Approximate values from a learned model (not calculations).

amorphous SiO2/HfO2 stack with an oxide layer whose cations are 75% molybdenum and 25% cesium | ML-r²SCAN (remark: a learned potential made the glass; this method failed a lab check; the HfO2 is largely crystalline) | shift in threshold voltage: -0.918 V
amorphous SiO2/HfO2 stack with an oxide layer whose cations are 75% tungsten and 25% scandium | ML-r²SCAN (remark: a learned potential made the glass; this method failed a lab check; the HfO2 is largely crystalline) | shift in threshold voltage: -0.156 V
amorphous SiO2/HfO2 stack with an oxide layer whose cations are 50% gallium and 50% thorium | ML-r²SCAN (remark: a learned potential made the glass; this method failed a lab check; the HfO2 is largely crystalline) | shift in threshold voltage: -0.144 V
a-SiO2/a-HfO2 (Rb oxide layer) | ML-r²SCAN (remark: a learned potential made the glass; this method failed a lab check; the HfO2 is largely crystalline) | shift in threshold voltage: -2.192 V
amorphous SiO2/HfO2 stack with an oxide layer whose cations are 75% boron and 25% aluminum | ML-r²SCAN (remark: a learned potential made the glass; this method failed a lab check; the HfO2 is largely crystalline) | shift in threshold voltage: -0.107 V
amorphous SiO2/HfO2 stack with an oxide layer whose cations are 75% uranium and 25% calcium | ML-r²SCAN (remark: a learned potential made the glass; this method failed a lab check; the HfO2 is largely crystalline) | shift in threshold voltage: -0.289 V
amorphous SiO2/HfO2 stack with an oxide layer whose cations are 50% gallium and 50% lithium | ML-r²SCAN (remark: a learned potential made the glass; this method failed a lab check; the HfO2 is largely crystalline) | shift in threshold voltage: -0.529 V
amorphous SiO2/HfO2 with an oxide layer of 50% Dy and 50% Sn | ML-r²SCAN (remark: a learned potential made the glass; this method failed a lab check; the HfO2 is largely crystalline) | shift in threshold voltage: -0.201 V